| Compound | Space group | Functional | Result |
|---|---|---|---|
| Rb₂AcPuTe₄ | P2/m | ML-r2SCAN+rVV10 | atomic volume 40.8 Å³ per atom |
| BaAl₂HfO₆ | C2 | ML-DFT (r2SCAN) | maximum d_33 over all directions 5.9 pC/N |
| SrIn2P2 | P63/mmc | ML-r2SCAN+rVV10 and r2SCAN | electron Fröhlich coupling constant 0.243 |
| MgFeCo | Imma | ML-DFT (r2SCAN) | magnetisation μ_0M 1.188 T |